These calculated values have been blurred a little, so none is exact.

Approximate DFT-HSE06 predicts the highest solute-jump saddle-point energy E_sp for diffusion of oxygen-site carbon via oxygen vacancies in anatase titanium dioxide (neutral) to be 1.45 eV.
The short answer is that the approximate DFT-r2SCAN highest solute-jump saddle-point energy E_sp for diffusion of iridium-site ruthenium via iridium vacancies in fcc iridium is about 2.92 eV.
Approximate DFT-r2SCAN puts the highest solute-jump saddle-point energy E_sp for diffusion of phosphorus-site sulfur via phosphorus vacancies in zincblende gallium phosphide (+2 charge state) (remark: The guest and the vacancy have formal charges of one sign, so they may repel, and be kept together only by the definition) at about 2.20 eV.
Entry for Au migration by the vacancy mechanism in Ni (Fm-3m, fcc, on Ni's site, paired with a vacancy of Ni): approximate DFT-r2SCAN highest solute-jump saddle-point energy E_sp = about 0.99 eV.
For diffusion of germanium-site phosphorus via germanium vacancies in diamond-cubic germanium (-1 charge state) (remark: At the lowest form or the saddle a carrier is only weakly bound, and spreads over much of the supercell), we find the approximate DFT-HSE06 highest solute-jump saddle-point energy E_sp to be about 1.4 eV.
If you need the highest solute-jump saddle-point energy E_sp for diffusion of gallium-site tin via gallium vacancies in zincblende gallium arsenide (-2 charge state), approximate DFT-HSE06 gives 1.7 eV.
Property: highest solute-jump saddle-point energy E_sp; system: diffusion of iridium-site chromium via iridium vacancies in fcc iridium; approximate DFT-r2SCAN value: 1.55 eV.
Density functional theory with approximate DFT-HSE06 puts the highest solute-jump saddle-point energy E_sp for diffusion of magnesium-site gallium via magnesium vacancies in rocksalt magnesium oxide (-1 charge state) at 2.27 eV.
Density functional theory with approximate DFT-r2SCAN puts the highest solute-jump saddle-point energy E_sp for diffusion of zinc-site copper via zinc vacancies in wurtzite zinc oxide (-2 charge state, unpaired electrons: 1) at 1.48 eV.
As for diffusion of tungsten-site zinc via tungsten vacancies in bcc tungsten, the highest solute-jump saddle-point energy E_sp with approximate DFT-r2SCAN comes out at 0.8 eV.
We report the approximate DFT-r2SCAN highest solute-jump saddle-point energy E_sp for diffusion of nitrogen-site arsenic via nitrogen vacancies in β-silicon nitride (+1 charge state) as about 4.45 eV.
Modelling diffusion of boron-site magnesium via boron vacancies in zincblende boron nitride (-4 charge state) (remark: The guest and the vacancy have formal charges of one sign, so they may repel, and be kept together only by the definition) with approximate DFT-HSE06, one finds that the highest solute-jump saddle-point energy E_sp is about 0.97 eV.
The approximate DFT-r2SCAN data give the highest solute-jump saddle-point energy E_sp for diffusion of aluminum-site silicon via aluminum vacancies in zincblende aluminum arsenide (-2 charge state) as about 2.8 eV.
In the approximate DFT-HSE06 description of diffusion of boron-site aluminum via boron vacancies in zincblende boron nitride (-3 charge state), the highest solute-jump saddle-point energy E_sp is 0.1 eV.
Entry for C migration by the vacancy mechanism in ZrSiO4 (I41/amd, zircon-type, on O's site, paired with a vacancy of O, charge -2): approximate DFT-r2SCAN highest solute-jump saddle-point energy E_sp = about 4.29 eV.
